According to ML-r²SCAN+rVV10, the (010) surface of Ca3InSb3 (Pnma) (from the bulk band edges) has an ionization energy of 3.65 eV.